Estimates only: a machine-learned model predicted what each named method would give, and no value below is a calculation or measurement. Some random noise has been added.

Within the estimated r2SCAN+rVV10 approximation, the impurity-modified work of separation for an overlayer of Cr(110) on LiTaO₃(10-10) (lithium niobate type) with sulfur at 10.7 atoms per nm² at the buried interface (remark: this method failed a lab check: a work of adhesion's change between two substrates) takes the value about 0.3 J/m^2.
Next is RuAl(110)/MgAl₂O₄(001) (spinel type) with a sheet density of 1.4e15 chlorine atoms per cm² between film and substrate (remark: this method failed a lab check: a work of adhesion's change between two substrates), where estimated r2SCAN+rVV10 puts the relaxed interfacial work of separation at 0.5 J/m^2.
What does estimated HSE06 give for the incremental interstitial binding energy of the W_i defect bound to a vacancy decorated with one Be on adjacent substitutional sites in diamond cubic Si (Fd-3m, #227) (remark: all defects neutral)? about 2.8 eV.
For one beryllium atom in place of a host Ge atom at an interface site in the Ni₃Ge/Ge(111) stack (remark: an idealized interface), the segregation energy (final minus initial energy as the dopant leaves the semiconductor interior for the best interface site) at the estimated r2SCAN level of theory is -0.4 eV.
Result for an extra cobalt atom between lattice sites at an interface site in the Ti₅Si₃/Ge(100) stack (remark: an idealized interface), estimated r2SCAN level, interfacial segregation energy (energy at the preferred interface site, taking the semiconductor interior as zero): about -2.64 eV.
Going by estimated HSE06, the association energy for neutral defects (isolated defects minus complex) for the (W<sub>i</sub> + Br<sub>O</sub>) complex in hexagonal lanthana should be -1.31 eV.
The estimated r2SCAN number for the interface segregation energy of a-Zr₀.₉Al₀.₁O₁.₉₅ on Si(100) with phosphorus occupying one Si site at the interface (remark: an idealized interface; a learned potential made the glass) is -0.6 eV.
This section concerns the Tl(0001)/BaWO₄(001) (scheelite type) junction incorporating 4.8 chlorine atoms per square nanometre (remark: this method failed a lab check: a work of adhesion's change between two substrates), whose interfacial work of separation in estimated r2SCAN+rVV10 is about 0.51 J/m^2.
With exchange and correlation described by estimated r2SCAN+rVV10, the relaxed film-substrate work of separation for the interface between Mo(110) and Ga₂O₃(100) (β-gallia structure) containing chlorine at 7.1 atoms per nm² (remark: this method failed a lab check: a work of adhesion's change between two substrates) is 0.3 J/m^2.
Based on estimated HSE06, the sequential binding energy (energy with which the preformed neutral cluster holds one further neutral interstitial) for diamond cubic silicon (Fd-3m) containing an extra chromium atom between lattice sites attached to a dopant-vacancy complex of composition SeV is estimated at 2.3 eV.
Estimated HSE06 puts the E$_{bind}$ for neutral defects (> 0 is attractive) for a defect pair of a Mn-for-Ca substitution and a vanadium-for-Ca substitution in fluorite CaF$_2$ at 0.97 eV.
We consider V(O)–La(Ga) in beta-Ga2O3, for which the estimated HSE06 Eb (neutral defects, > 0 is attractive) is about 1.4 eV.
For the pairing energy (> 0 is attractive) for neutral defects for the In$_{Si}$–Ba$_{Si}$ pair in diamond cubic elemental silicon (Fd$\bar{3}$m), the estimated HSE06 value is 0.93 eV.
If you need the binding energy (positive if they attract) (between neutral defects) for a substitutional iron impurity at the indium site next to an arsenic-site vacancy in CuAu-I ordered GaInAs2 (ordered alloy phase), estimated HSE06 gives 0.20 eV.
Within estimated r2SCAN, the segregation energy (energy change on moving the dopant from inside the semiconductor to its most stable interface site) for an extra niobium atom between lattice sites where Cd meets Si(111) (remark: an idealized interface) comes to -1.0 eV.
For the Cu_i defect at the Ge(111) face beneath a layer of CoSi₂ (fluorite type) (remark: an idealized interface), the estimated r2SCAN segregation energy (dopant energy at the best interface site minus that inside the semiconductor) is -0.99 eV.
